Estimates, from a fitted model

Columns: ML-estimated fundamental band gap [eV]; ML-estimated highest phonon frequency [meV]; ML-estimated static dielectric constant; ML-estimated Debye temperature θ_D [K]
NaGeAsS<sub>5</sub>, 2.5, 55.9, 10, 240
TeS<sub>2</sub>, 1.8, 46.6, 16, 180
Zn<sub>0.51</sub>Cd<sub>0.49</sub>S, 2.9, 40.7, 9, 270
SmAsH<sub>4</sub>O<sub>6</sub>, 5.3, 311, 9, 370
Co<sub>2</sub>Ce<sub>2</sub>Se<sub>2</sub>O<sub>3</sub>, 1.5, 61.3, 19, 280
K<sub>0.99</sub>Na<sub>0.01</sub>SrPS<sub>4</sub>, 3.8, 70.4, 9, 240
OsTm<sub>2</sub>Rb<sub>2</sub>I<sub>6</sub>Cl<sub>6</sub>, 1.7, 36.5, 6.4, 110
ZnMo<sub>0.34</sub>W<sub>0.66</sub>O<sub>4</sub>, 3.3, 115, 14, 360
BaVF<sub>7</sub>, 3.9, 90.5, 8, 290
ZnAgAsS4, 2.1, 50.5, 10, 240
Ga<sub>2</sub>Ni<sub>2</sub>Te<sub>2</sub>O<sub>11</sub>, 3.2, 98.0, 11, 550
Er0.8Sm0.2In3S6, 1.3, 42.8, 21, 270
Zn<sub>0.9</sub>Ca<sub>0.1</sub>MoO<sub>4</sub>, 3.7, 115, 8, 360
BiKCs<sub>2</sub>Br<sub>6</sub>, 2.7, 22.0, 10, 130
P2<sub>1</sub>/c CdSrP<sub>4</sub>O<sub>12</sub>, 5.8, 153, 6.9, 440
Ga<sub>5</sub>C<sub>3</sub>N, 1.6, 110, 19, 500
AlCa<sub>2</sub>AgS<sub>4</sub>, 3.0, 55.5, 10, 280
P42/mnm Rh2SO6, 2.0, 130, 9, 420
RbNiCl<sub>2.85</sub>F<sub>0.15</sub>, 3.4, 44.0, 5.9, 210
Eu2Mn3CoPbO8, 1.9, 74.3, 23, 340
Sn<sub>0.96</sub>In<sub>0.04</sub>Se<sub>2</sub>, 1.1, 30.9, 18, 180
La<sub>0.25</sub>Y<sub>0.75</sub>H<sub>3</sub>, 2.4, 198, 20, 490
Zr<sub>0.2</sub>Ta<sub>1.8</sub>N<sub>3.03</sub>O<sub>0.12</sub>, 1.7, 111, 55, 480
MgH<sub>6</sub>, 7.8, 333, 5.9, 450
Pb<sub>2</sub>NaF<sub>5</sub>, 5.3, 48.4, 26, 220
ErZn<sub>2</sub>AgTe<sub>4</sub>, 1.1, 23.2, 13, 180
ZrO3, 4.7, 120, 14, 510
Pnma SnBr<sub>0.1</sub>Cl<sub>0.9</sub>I, 2.9, 27.5, 31, 140
Ba2SnS3Cl2, 2.8, 45.4, 11, 210
MnP0.3Zr0.7S3, 2.0, 60.7, 14, 280
Cs<sub>2</sub>Sb<sub>2</sub>Se<sub>6</sub>, 1.6, 31.4, 13, 130
P4<sub>2</sub>/mnm ZnFe<sub>2</sub>O<sub>6</sub>, 0.59, 91.3, 23, 550